Rough figures, taken from calculations and perturbed at random.

The approximate r²SCAN data give the segregation energy (from the interior of GaAs) for Ge replacing Al or Ga at the interface of Al₀.₅Ga₀.₅As grown on GaAs(001) (1.56×10¹⁴ cm⁻²) as 0.0 eV.
Approximate HSE predicts the metastable transition level above valence band (+2/+1) for a Sn–vacancy defect pair (SnIn–VO) in IGZO (InGaZnO₄) (P2/m, alloy in an ordered configuration) to be 1.5 eV.
This section concerns Se replacing As or P at the interface of In₀.₅Ga₀.₅P grown on GaAs(001) (1.56×10¹⁴ cm⁻²), whose partition energy (inside In0.5Ga0.5P less inside GaAs) in approximate r²SCAN is about -0.2 eV.
[approximate HSE] The top of the highest hop in which the guest moves for vacancy-assisted diffusion of substitutional Cl on O sites in YAG (Y₃Al₅O₁₂) (Ia3̄d, garnet, q = +1) (remark: At the highest saddle the closed shell isn't the lowest electronic state) is 3.01 eV.
The approximate r²SCAN with HSE06 band edges functional places the hole barrier for a ScCu₂Ga/6H-SiC(0001) stack (remark: this method failed its lab check) at about 1.5 eV.
The approximate r²SCAN energy relative to the main interface site (in place of Ge, in the seventh atomic layer of Ge) for Al substituting for Ge at the interface between GaAs and the Ge(001) substrate (1.55×10¹⁴ cm⁻²) is 0.75 eV.
For the electron barrier from the lower sheet into the upper for the 2D heterostructure palladium disulfide/zirconium disulfide, the approximate r²SCAN+rVV10 with HSE06 band edges value is about 0.69 eV.
The value we adopt for the approximate r²SCAN (VASP, unrelaxed, k points: 2) shift of the electron barrier of As for Ge in the film (site 5, with 5 Ti, 1 Ge and 1 Si as neighbours) at a contact of amorphous Ti0.33(Si,Ge)0.67 on Si0.5Ge0.5, sample 2 is about -0.1 eV.
The predicted hole barrier from the first layer into the second for the InAs₁₋ₓSbₓ (x = 0.125)/In₀.₃₁₂₅Ga₀.₆₈₇₅As₀.₁₈₇₅Sb₀.₈₁₂₅ heterojunction, pseudomorphic on InAs(001), using approximate HSE06+SOC, is about -0.2 eV.
The segregation energy (from the interior of Si0.75Ge0.25) for the Si/Si₀.₇₅Ge₀.₂₅(001) heterostructure with Zn replacing an interfacial Ge or Si atom (1.66×10¹⁴ cm⁻²) (remark: the alloy is an ordered stand-in), according to approximate HSE, is 0.0 eV.
Result for bismuth occupying the arsenic site at the boundary between the Al₀.₅Ga₀.₅As layer and the underlying GaAs(001) (1.56×10¹⁴ cm⁻²), approximate HSE level, partition energy (inside Al0.5Ga0.5As less inside GaAs): about 0.3 eV.
Density functional theory with approximate HSE puts the binding energy (positive if they attract) (between neutral defects) for F on N's site next to O on N's site in wurtzite GaN (P63mc) at 0.5 eV.
Note on migration of the Ta interstitial in ordered Hf₀.₅Zr₀.₅O₂ (Pc, ordered ferroelectric, q = +2, unpaired electrons: 1): migration barrier (along [0 0 1]) with approximate r²SCAN is about 2.5 eV.
Approximate r²SCAN puts the partition energy (inside AlN less inside GaN) for oxygen occupying the nitrogen site at the boundary between the AlN layer and the underlying GaN(0001) (2.85×10¹⁴ cm⁻²) at about 0.7 eV.
Here the top of the highest hop in which the guest moves for Sc migration by the vacancy mechanism in HfO2 (Pca21, polar orthorhombic, on Hf's site, paired with a vacancy of Hf, charge -5) (remark: The guest and the vacancy have formal charges of one sign, so they may repel, and be kept together only by the definition; The r2SCAN search in 96 sites also met a path whose top is at only about 2.2 eV) is given by approximate r²SCAN as about 1.65 eV.
